Rough figures, taken from calculations and perturbed at random.

The binding energy Eb for Ge_C (q = 0) + N_C (q = +1) ⇌ (Ge_C–N_C) (q = +1) (positive means attraction) obtained with approximate HSE06 hybrid DFT for the Ge-N pair (Ge_C–N_C) in diamond (carbon) is 1.53 eV.
With exchange and correlation described by approximate HSE06 hybrid DFT, the binding energy Eb for EF = Ev + Eg/2 (positive means attraction) for the Bi-Sn pair (Bi_Ge–Sn_Ge) in diamond-cubic germanium is about 0.00 eV.
The approximate HSE06 hybrid DFT value of the binding energy Eb for EF = Ev + Eg/2 (positive means attraction) for the Ga-Li pair (Ga_Al–Li_Al) in wurtzite aluminum nitride (P6₃mc) is 0.11 eV.
Property: binding energy Eb for N_O (q = -1) + V_O (q = +2) ⇌ (N_O–V_O) (q = +1) (positive means attraction); system: N on O's site next to a vacancy of O in wurtzite ZnO (P63mc); approximate HSE06 hybrid DFT value: about 1.3 eV.
The approximate HSE06 hybrid DFT result for the binding energy Eb for Fermi level at the host's own trapped hole's level (positive means attraction) of the vacancy-H pair (V_O–Hᵢ) in rutile (titanium dioxide) (remark: sensitive to the host's soft mode; v_O–H_i(+3) may not be converged) is about -0.47 eV.
At the approximate PBE0 level, the binding energy Eb for F_O (q = +1) + La_Al (q = +1) ⇌ (F_O–La_Al) (q = +2) (positive means attraction) for the F-La pair (F_O–La_Al) in alpha-alumina is about 0.3 eV.
